Output of a DFT surrogate for known or invented materials (not first-principles results)

Within ML-r²SCAN, Au2Ca2Sc [C2/c, #15] is found to have a cohesive energy with spin-orbit coupling of 3.7 eV/atom. Within ML-r²SCAN shifted to the HSE06 gap, F7Rb3Sn [Cm, #8] is found to have an onset of direct absorption at 1 per μm of 7.4 eV. Cs3Fe2I9 [P-3m1, #164] was studied in ML-HSE, where its electronic polarisability equals 77 Å³ per formula unit. Within ML-r²SCAN, Sc2Ni2Pd [P4/mbm] is found to have a least unscreened plasma energy over polarisations of 3.6 eV. Within ML-r²SCAN, Fe9Mg2Ti [R-3m, #166] is found to have a magnetisation of 1.49 T. Sc3Ni7B2 [R-3m] was studied in ML-r²SCAN, where its density equals 6.6 g/cm³. Ir3Rh2Sr [R-3m, #166] was studied in ML-r²SCAN, where its wavelength (dip in reflectance) equals 523 nm. Within ML-r²SCAN, MgPtRh2 [P4/mmm, #123] is found to have a reflectance (650 nm) of 77 %.